ML-DFT-r2SCAN gives Ba$_{2}$RhLa$_{3}$Sn$_{4}$ intermetallic in P$\bar{4}$m2, #115 an absorptive part of the interband relative permittivity at 1.25 eV of 19.3. ML-r²SCAN+rVV10 predicts that NaScSn$_{2}$Cl$_{8}$ (sodium scandium tin chloride) in P2/m, #10 has a splitting of the top two valence bands of 0.561 eV. ML-DFT-r2SCAN gives Zr$_{2}$Pt$_{4}$Al$_{3}$ intermetallic in C2/m, #12 an absorptive part of the interband relative permittivity at 1.5 eV of 24.1. ML-DFT-r2SCAN predicts that CrRhTe4 in P2/m has an ω$_{p}$,min of 2.65 eV. ML-DFT-r2SCAN gives Hf$_{2}$CoBi intermetallic in P2$_{1}$/m, #11 a shear wave velocity of 2.08 km s⁻¹. ML-DFT-r2SCAN gives SrNiAsN in P4/nmm, #129 an ω$_{p}$,min of 1.62 eV. ML-r²SCAN+U shifted to the HSE06 gap gives Cd3O2(MnO3) in Pbam a threshold energy for direct absorption of 10 per micrometer of 2.76 eV. ML-DFT-r2SCAN predicts that Na2ZrO3 in C2/m has a m$_{pol}$ (holes) of 12.1 m₀. ML-DFT-r2SCAN gives Mg$_{4}$In$_{6}$NiAg$_{5}$ intermetallic in Cm, #8 an elastic stiffness constant C$_{66}$ of 26.1 GPa. ML-DFT-r2SCAN gives ScMn12 in C2 a highest spin moment in any atom-centred sphere of 3.74 μ_B. ML-DFT-r2SCAN gives MnInCr$_{4}$Se$_{8}$ (manganese indium chromium selenide) in F$\bar{4}$3m, #216 an absorptive part of the interband relative permittivity at 2 eV of 4.63. ML-r²SCAN shifted to the HSE06 gap gives MgNbVIr3Sb3 in Cm a direct contribution to the absorption coefficient at 589 nm of 19.5 per μm.